Estimated by a model fitted to DFT

{"compound": "4H-SiC", "space_group": "P63mc", "system": "Br on Si's site next to interstitial F", "method": "ML-DFT-HSE06", "remark": "shallow levels aren't counted", "ε(0/-) − Ev [eV]": 2.74}
{"compound": "HfO2", "space_group": "Pca21", "system": "F on O's site next to interstitial Cu", "method": "surrogate DFT-HSE06", "remark": "shallow levels aren't counted", "ε(2+/0) − Ev [eV]": 4.67}
{"compound": "low quartz (silica)", "system": "Cu interstitial neighboring a Si monovacancy", "method": "ML-predicted DFT-HSE06", "remark": "shallow levels aren't counted", "ε(-/2-) − Ev [eV]": 5.02}
{"compound": "wurtzite AlN", "space_group": "P63mc", "system": "La on Al's site next to interstitial Li", "method": "ML-DFT-HSE06", "remark": "shallow levels aren't counted", "ε(2+/+) − Ev [eV]": 0.16}
{"compound": "silicon (Si)", "system": "interstitial Si neighboring a substitutional Ag impurity", "method": "ML-predicted DFT-HSE06", "remark": "shallow levels aren't counted", "ε(+/0) − Ev [eV]": 0.67}